Estimated by a model fitted to DFT

crystal, symmetry, case, theory, result
ZnSe, F-43m, "0 state of S on interstitial sites, zinc-blende", ML-estimated HSE06, diffusion barrier 0.7 eV
SiC, F-43m, "Au in interstitial configuration in the -1 charge state, 3C", ML-estimated HSE06, energy barrier for diffusion (excluding formation) 1.78 eV
CaF2, Fm-3m, "Ni_int, q = +1, fluorite-type", ML-r2SCAN, migration enthalpy 1.6 eV
YOF, R-3m, "+4 state of the interstitial Sn atom, rhombohedral", ML-predicted HSE06, activation energy for migration 2.4 eV
hcp Ti, -, substitutional Hf on the Ti sublattice diffusing with a Ti vacancy, ML-estimated r2SCAN, energy barrier for diffusion (excluding formation) 0.66 eV
ZrSiO4, I41/amd, "Ni migration by the interstitial mechanism, zircon-type, charge +3", ML-r2SCAN, migration enthalpy 0.61 eV
Si3N4, P63/m, "Lu migration by the interstitial mechanism, β-phase, charge +1", ML-predicted HSE06, migration barrier 0.41 eV
tetragonal ZrO2, -, Pd on interstitial sites in the 0 charge state, surrogate r2SCAN, migration energy 1.08 eV
In2O3, -, "H(i) with charge -1, bixbyite", ML-HSE06, hopping barrier for long-range diffusion 1.31 eV
diamond, -, Pd(i) [+2], ML-estimated r2SCAN, energy barrier for diffusion (excluding formation) 3.33 eV
BeO, P63mc, "vacancy-mediated Nb_Be (V_Be partner), q = +1, wurtzite", ML-predicted HSE06, migration barrier 2.77 eV
C54 TiSi2, -, Li substituting Si and migrating via a Si vacancy, surrogate r2SCAN, migration barrier 1.15 eV
CdTe, F-43m, "interstitial Pt atoms in the +2 charge state, zinc-blende", estimated r2SCAN, activation energy for migration 0.76 eV
zinc-blende ZnS, -, Ru(i) in the +2 charge state, ML-HSE06, kinetic barrier to long-range diffusion 1.31 eV
Al2O3, C2/m, "Ta migration by the interstitial mechanism, θ-phase, charge +5", ML-r2SCAN, activation energy for migration 2.27 eV
zinc-blende InP, -, vacancy-mediated C_P (V_P partner) in the 0 charge state, estimated r2SCAN, diffusion barrier 2.19 eV
Ga2O3, C2/m, "interstitial Re, q = +4, β-phase", ML-r2SCAN, migration barrier 1.68 eV
GaSb, F-43m, "vacancy-mediated W_Ga (V_Ga partner) with charge -2, zinc-blende", surrogate r2SCAN, activation energy for migration 1.93 eV
La2O3, -, "Be_i, q = 0, hexagonal", estimated r2SCAN, diffusion barrier 1.12 eV
HfZrO4, Pc, "+1 state of N interstitial, ordered ferroelectric", ML-estimated r2SCAN, kinetic barrier to long-range diffusion 1.25 eV
TiN, Fm-3m, "Mo substituting N and migrating via a N vacancy, rock-salt", ML-estimated r2SCAN, diffusion barrier 3.79 eV
ZnO, P63mc, "interstitial Se diffusion, wurtzite, charge +4", estimated r2SCAN, energy barrier for diffusion (excluding formation) 1.29 eV
quartz-type GeO2, -, diffusing Mn interstitials in the +3 charge state, ML-predicted HSE06, migration barrier 0.38 eV
BN, F-43m, "interstitial Lu atoms carrying total charge +3, zinc-blende", surrogate r2SCAN, rate-limiting migration barrier 2.57 eV